Estimates, from a fitted model

# ML-estimated ΔH_f [eV/atom]; ML-estimated bulk modulus B [GPa]; ML-estimated volume per atom [Å³]; ML-estimated Debye temperature [K]; ML-estimated coefficient of thermal conductivity [W/mK]
LaNi: -0.27 53 22.9 170 19
NdCoO<sub>2.8357</sub>S<sub>0.1492</sub> (space group Pnma, no. 62): -2.62 151 12.02 418 2.5
Ge<sub>3</sub>W<sub>5</sub>: 0.03 261 15.02 370 9
RhZn<sub>7</sub> (space group Fm-3m, no. 225): -0.25 105 14.44 337 36
Si3Os: -0.18 188 13.79 463 21
FeP<sub>3</sub>: -0.41 144 13.95 659 18
ordered Ba<sub>0.5</sub>Ca<sub>0.5</sub>F<sub>2</sub> (space group I4<sub>1</sub>/amd, no. 141): -4.23 64 16.52 347 3.7
Y2Pb2S7: -1.24 53 23.6 239 0.9
CuK<sub>2</sub>O<sub>2</sub>: -1.29 43.9 18.23 298 2.5
CaCl<sub>2</sub>Li<sub>2</sub>O: -2.56 49.0 15.92 429 2.8
KLiO<sub>4</sub>SeZn: -1.72 36.4 14.61 316 1.3
Gd<sub>2</sub>O<sub>7</sub>PTl<sub>3</sub>: -2.44 57 17.19 228 1.1
GaSn: -0.02 51 24.7 229 26
Zr2N (space group P-31m): -1.40 165 16.04 417 24
Si3Ag5: 0.08 99 16.61 276 33
CoH<sub>10</sub>O<sub>22</sub>Si<sub>2</sub>Te<sub>4</sub>: -1.43 58 10.24 427 2.2